Estimated by a model fitted to DFT

## beta-Ga2O3 [C2/m], Sr-on-Ga substitution and Re on the Ga sublattice on neighbouring sites
estimated HSE06 results
binding energy (positive if they attract) (between neutral defects): 3.22 eV

## Ge-I, interstitial F atom next to a single B atom replacing Ge
estimated HSE06 results
energy gain upon B_Ge(-1) + F_i(+1) → B_Ge–F_i(0): 0.72 eV